Neural-network predictions (not simulated directly)

Calculations on Ca2In6Ga2Ag (Cmm2) with ML-r2SCAN yield a plasma frequency of 4.51 eV.
Calculations on CaCu5As2 (Immm) with ML-r2SCAN yield a plasma frequency of 4.49 eV.
Calculations on Zn3CuSe4 (P-43m) with ML-r2SCAN yield a plasma frequency of 3.01 eV.
Calculations on PdAl2Ca8 (Cm) with ML-r2SCAN yield a plasma frequency of 1.85 eV.
With ML-r2SCAN, we obtain for Hf4OsHo (Pbam) a plasma frequency of 2.43 eV.
Calculations on Zn4Pt (P4/nbm) with ML-r2SCAN yield a plasma frequency of 6.34 eV.
Calculations on Bi7Ti9TaY28Sb (C2/c) with ML-r2SCAN yield a plasma frequency of 1.07 eV.
With ML-r2SCAN, we obtain for Ni3Mn2Si3 (Pbam) a plasma frequency of 2.16 eV.
With ML-r2SCAN, we obtain for FeYAs (Pnma) a plasma frequency of 1.15 eV.
With ML-r2SCAN, we obtain for Y12Ag5In (Immm) a plasma frequency of 1.47 eV.
Calculations on ZnIn16Ni3Ag3Pt (P-6m2) with ML-r2SCAN, from the Fermi surface yield a direction-averaged plasma frequency of 5.40 eV.
With ML-r2SCAN, we obtain for Ru5Cu2Fe24HfLa2 (I4/mmm) a plasma frequency of 2.81 eV.